| Crystal | Method | Remark | Schottky barrier to the conduction band [eV] |
|---|---|---|---|
| Ru₂B₃/4H-SiC(000-1) contact | ML-r2SCAN with HSE06 band edges | this method failed a lab check | 1.02 |
| Li/c-BN(110) contact | ML-r2SCAN with HSE06 band edges | this method failed a lab check | 1.91 |
| Hf2Pd on InGaAs2(001) | ML-r2SCAN with HSE06 band edges | this method failed a lab check | -0.16 |
| AuZn on 3C-SiC(110) | ML-r2SCAN with HSE06 band edges | this method failed a lab check | 0.70 |
| PdSn₄/β-Ga₂O₃(010) contact | ML-r2SCAN with HSE06 band edges | this method failed a lab check | 0.85 |
| Ni₂Si/SiGe(001) contact | ML-r2SCAN with HSE06 band edges | this method failed a lab check | 0.71 |
| Mo₃Ge/Ge(110) contact | ML-r2SCAN with HSE06 band edges | this method failed a lab check | 0.57 |
| V₃Sn/SiGe(001) contact | ML-r2SCAN with HSE06 band edges | this method failed a lab check | 0.62 |
| LaCu₂/6H-SiC(0001) contact | ML-r2SCAN with HSE06 band edges | this method failed a lab check | 1.00 |
| Mg₃La/c-BN(110) contact | ML-r2SCAN with HSE06 band edges | this method failed a lab check | 2.50 |
| ZrMo₂/c-BN(001) contact | ML-r2SCAN with HSE06 band edges | this method failed a lab check | 3.48 |
| PdGa/4H-SiC(000-1) contact | ML-r2SCAN with HSE06 band edges | this method failed a lab check | 1.76 |